Machine-learning estimates, not calculations

When mobile interstitial C in charge state 0 in polar orthorhombic HfO2 is calculated with ML-predicted r2SCAN, the migration barrier is 1.43 eV.

When the Si_Ga–V_Ga complex [+2] in zinc-blende GaSb is calculated with estimated r2SCAN, the long-range migration barrier is 1.83 eV.

When mobile interstitial Mo in charge state +1 in zinc-blende BAs is calculated with ML-r2SCAN, the migration barrier is 2.52 eV.

We ran estimated r2SCAN on W substituting C and migrating via a C vacancy in the 0 charge state in C (diamond-cubic) and found that its rate-limiting migration barrier is 8.75 eV.

When As_O + V_O complex carrying total charge +1 in ZnO (wurtzite) is calculated with surrogate r2SCAN, the hopping barrier for long-range diffusion is 1.84 eV.

When F hopping via vacancies in SiC (P63mc) (4H, on C's site, paired with a vacancy of C, charge 0) is calculated with ML-predicted r2SCAN, the energy barrier for diffusion (excluding formation) is 3.56 eV.